Machine-learning estimates, not calculations

Task: estimate the ML-estimated r2SCAN+rVV10 result for Sr(10-10) with a HoTe(100) overlayer.
Answer: W_sep 0.9 J/m^2

Task: estimate the ML-estimated r2SCAN+rVV10 result for HoN(100) with a Nb3Al2C(100) overlayer (remark: this method failed a lab check: work of separation).
Answer: W_sep 2.5 J/m^2